These calculated values have been blurred a little, so none is exact.

This section concerns Zr on Hf's site next to Zr on Hf's site in monoclinic HfO2 (P21/c), whose pair binding energy (neutral defects, > 0 is attractive) in approximate HSE06 hybrid DFT is about -0.3 eV.
When a pair made of zirconium on the yttrium site and hafnium on the yttrium site in cubic yttrium(III) oxide is treated with approximate HSE06 hybrid DFT, the transition level ε(2+/1+) measured down from the CBM is 0.7 eV.
Evaluating the pair binding energy (neutral defects, > 0 is attractive) for Mg on Zn's site next to interstitial F in InGaZnO4 (P2/m, an ordered alloy) (remark: Mg_Zn–F_i can rearrange into a lower defect; F_i can rearrange into a lower defect) with approximate HSE06 hybrid DFT gives about 0.2 eV.
The approximate HSE06 hybrid DFT value of the pair binding energy ((Sc(Si)-O(i))^3- formed from Sc(Si)^1- + O(i)^2-, > 0 is attractive) for Sc on Si's site next to interstitial O in 4H-SiC (P63mc) is about 0.08 eV.
The barrier height for electrons going from InP to In0.875Ga0.125As0.5P0.5 for InP/In0.875Ga0.125As0.5P0.5 on InP(001), according to approximate HSE06 with spin–orbit coupling, is -0.28 eV.
